amorphous Si40H21C18N21 at 1.895 g/cm³ by ML-r²SCAN+rVV10 (remark: a learned potential made the glass) -> formation energy -0.26 eV/atom
Hf0.5Al0.35Ti0.15O1.825 glass by ML-r²SCAN+rVV10 (remark: a learned potential made the glass) -> formation energy -3.51 eV/atom
HfAlSiOxNy glass (Hf:Al:Si = 57:26:17, O:N = 50:50) by ML-r²SCAN+rVV10 (remark: a learned potential made the glass) -> formation energy -2.44 eV/atom
amorphous Zr81Co19 by ML-r2SCAN (remark: a learned potential made the glass) -> formation energy 0.01 eV/atom
glassy Fe0.66Ni0.24Zr0.1 by ML-r2SCAN (remark: a learned potential made the glass) -> formation energy 0.03 eV/atom
amorphous Zr96Hf4 oxide by ML-r²SCAN+rVV10 (remark: a learned potential made the glass) -> formation energy -3.67 eV/atom
In0.37Ga0.28Sn0.27Al0.08O1.635 glass by ML-r²SCAN+rVV10 (remark: a learned potential made the glass) -> formation energy -1.94 eV/atom
BaSiOxNy glass (Ba:Si = 73:27, O:N = 89:11) by ML-r²SCAN+rVV10 (remark: a learned potential made the glass) -> formation energy -2.87 eV/atom
Ta0.64Mg0.3Ge0.06O2.02 glass by ML-r²SCAN+rVV10 (remark: a learned potential made the glass) -> formation energy -2.97 eV/atom
HfCaBaOxNy glass (Hf:Ca:Ba = 63:20:17, O:N = 50:50) by ML-r²SCAN+rVV10 (remark: a learned potential made the glass) -> formation energy -2.51 eV/atom
amorphous Si39Ta28Al25Hf8 oxide by ML-r²SCAN+rVV10 (remark: a learned potential made the glass) -> formation energy -3.06 eV/atom
Zn0.88Y0.12O1.06 glass by ML-r²SCAN+rVV10 (remark: a learned potential made the glass) -> formation energy -1.85 eV/atom
Hf0.6W0.29Sc0.11O2.235 glass by ML-r²SCAN+rVV10 (remark: a learned potential made the glass) -> formation energy -3.19 eV/atom
amorphous Si86La11Ba3 oxide by ML-r²SCAN+rVV10 (remark: a learned potential made the glass) -> formation energy -3.07 eV/atom
In0.45B0.32Ge0.23O1.615 glass by ML-r²SCAN+rVV10 (remark: a learned potential made the glass) -> formation energy -2.01 eV/atom
amorphous P69Zr16Zn15 oxide by ML-r²SCAN+rVV10 (remark: a learned potential made the glass) -> formation energy -2.54 eV/atom
Ta0.57Mg0.22Nb0.14Zr0.07O2.135 glass by ML-r²SCAN+rVV10 (remark: a learned potential made the glass) -> formation energy -3.05 eV/atom
amorphous Co56Si37Nb7 oxide by ML-r²SCAN+rVV10 (remark: a learned potential made the glass) -> formation energy -2.38 eV/atom
Ca0.55Si0.4Mg0.05O1.4 glass by ML-r²SCAN+rVV10 (remark: a learned potential made the glass) -> formation energy -3.23 eV/atom
Sn0.17Ge0.21Te0.62 glass by ML-r²SCAN+rVV10 (remark: a learned potential made the glass) -> formation energy 0.00 eV/atom
amorphous Sb23Si21Se56 by ML-r²SCAN+rVV10 (remark: a learned potential made the glass) -> formation energy -0.27 eV/atom
TiAlOxNy glass (Ti:Al = 77:23, O:N = 57:43) by ML-r²SCAN+rVV10 (remark: a learned potential made the glass) -> formation energy -2.47 eV/atom
amorphous Zn63Ga19Ge18 oxide by ML-r²SCAN+rVV10 (remark: a learned potential made the glass) -> formation energy -1.70 eV/atom
In0.69Ta0.31O1.81 glass by ML-r²SCAN+rVV10 (remark: a learned potential made the glass) -> formation energy -2.28 eV/atom